ML estimates for possibly hypothetical materials (not calculations)

Task: estimate the ML-r2SCAN, quasi-harmonic to first order result for Cr3Ga7Cu3Ni7 (space group R3m).
Answer: mean linear thermal expansion coefficient at 300 K from r2SCAN 14.9 ppm/°C

Task: estimate the ML-r²SCAN result for BP (space group F-43m).
Answer: mean linear CTE at 300 K 3.1 ppm/°C